| Crystal | Symmetry | Case | Functional | Remark | Result |
|---|---|---|---|---|---|
| cubic Ga$_4$Sb$_3$As | P$\bar{4}$3m | hydrogen at an interstitial site ($\mathrm{H_{i}}$), defect formation energy minimized over growth conditions | ML-r²SCAN+rVV10 with HSE06 band edges | further charges may be stable | defect formation enthalpy with the Fermi energy at midgap 1.88 eV |
| cubic MgGa$_2$O$_4$ | Fd$\bar{3}$m | native gallium interstitial ($\mathrm{Ga_{i}}$), defect formation energy minimized over growth conditions | ML-r²SCAN with HSE06 band edges | further charges may be stable | defect formation enthalpy with the Fermi energy at midgap 1.99 eV |
| orthorhombic SnGe$_3$O$_8$ | Immm | fluorine-on-oxygen substitution ($\mathrm{F_{O}}$), defect formation energy minimized over growth conditions | ML-r²SCAN with HSE06 band edges | further charges may be stable | defect formation enthalpy with the Fermi energy at midgap -0.73 eV |
| CdZnSe2 | P-4 | interstitial Zn, in the growth that favours it most | ML-r²SCAN+rVV10 with HSE06 band edges | further charges may be stable | defect formation enthalpy with the Fermi energy at midgap 1.11 eV |
| Zn2SnO4 | Cmmm | Cl on O's site, in the growth that favours it most | ML-r²SCAN with HSE06 band edges | further charges may be stable | defect formation enthalpy with the Fermi energy at midgap 0.27 eV |
| triclinic Bi$_6$Ti$_3$TeO$_{18}$ | P1 | fluorine at an interstitial site ($\mathrm{F_{i}}$), defect formation energy minimized over growth conditions | ML-r²SCAN with HSE06 band edges | further charges may be stable | defect formation enthalpy with the Fermi energy at midgap 1.48 eV |
| monoclinic PbTi$_3$O$_7$ | P2$_1$/m | nitrogen-on-oxygen substitution ($\mathrm{N_{O}}$), defect formation energy minimized over growth conditions | ML-r²SCAN with HSE06 band edges | further charges may be stable | defect formation enthalpy with the Fermi energy at midgap 2.03 eV |
| hexagonal Ba$_3$MgSb$_2$O$_9$ | P6$_3$/mmc | chlorine-on-oxygen substitution ($\mathrm{Cl_{O}}$), defect formation energy minimized over growth conditions | ML-r²SCAN with HSE06 band edges | further charges may be stable | defect formation enthalpy with the Fermi energy at midgap 2.11 eV |
| tetragonal CuBe$_2$GaTe$_4$ | I$\bar{4}$ | germanium-on-gallium substitution ($\mathrm{Ge_{Ga}}$) | an ML model of the study of a defect (r²SCAN, against HSE06's band edges) | further charges may be stable | defect formation energy for a midgap Fermi level, minimized over the allowed atomic chemical potentials 0.84 eV |
| cubic Ca$_2$ZnMoO$_6$ | Fm$\bar{3}$m | lithium-on-zinc substitution ($\mathrm{Li_{Zn}}$), defect formation energy minimized over growth conditions | ML-r²SCAN with HSE06 band edges | further charges may be stable | defect formation enthalpy with the Fermi energy at midgap 0.28 eV |
| monoclinic SiAs | C2/m | tellurium-on-arsenic substitution ($\mathrm{Te_{As}}$), defect formation energy minimized over growth conditions | ML-r²SCAN+rVV10 with HSE06 band edges | further charges may be stable | defect formation enthalpy with the Fermi energy at midgap 0.82 eV |
| Ca3SnSe4 | P4/mmm | Ca vacancy, in the growth that favours it most | ML-r²SCAN+rVV10 with HSE06 band edges | further charges may be stable | defect formation enthalpy with the Fermi energy at midgap -0.28 eV |